Rough figures, taken from calculations and perturbed at random.

Entry for the ZnSe1−xTex (x = 0.9375)/InxGa1−xAs (x = 0.75) heterojunction, (110) orientation, at the in-plane lattice constant of In0.75Ga0.25As: approximate HSE06 + spin-orbit coupling valence band offset Ev(ZnSe0.0625Te0.9375) − Ev(In0.75Ga0.25As) = about -0.17 eV.
In this work, the migration barrier in all three dimensions for the Re–vacancy pair moving on the Co sublattice in Co (No. 194, hcp) at the approximate DFT-r2SCAN level is 0.85 eV.
If you need the grain-boundary segregation free energy ΔG_seg for Y in Au at 900 K, approximate DFT-r2SCAN gives about -0.29 eV.
We consider substitutional Sb on the N site at the In0.25Ga0.75N/GaN(0001) interface (2.85×10¹⁴ per cm²), for which the approximate DFT-HSE06 relative energy (N site in bulk-like GaN vs. main interface site) is about 0.66 eV.
Within the approximate DFT-HSE06 approximation, the partitioning energy (bulk Ge minus bulk Si) for N in place of Ge or Si at the interface of Ge on Si(110) (1.59×10¹⁴ per cm²) (remark: another sort of site lies lower) takes the value 0.43 eV.
This section concerns N on O's site next to N on O's site in HfSiO4 (I41/amd) (remark: the host may rearrange around N_O–N_O(+3)), whose (+3/+2) defect level below the bottom of the conduction band in approximate DFT-HSE06 is about 6.30 eV.
With approximate DFT-r2SCAN, the grain-boundary segregation free energy ΔG_seg for Ge in Au at 650 K is about -0.49 eV.
Note on a Mg-for-B substitution adjacent to a Be-for-B substitution in hexagonal BN (remark: Be_B–Mg_B(0) has rearranged away from the named sites): binding energy Eb (> 0 is attractive) for neutral pair from neutral constituents with approximate DFT-HSE06 is about 2.2 eV.
Checked the approximate r2SCAN (VASP, on a learned potential's structure, mesh ang: 32) segregation energy per point defect for the Rh Σ3(112) GB with interstitial B at site 1 and got about -0.97 eV.
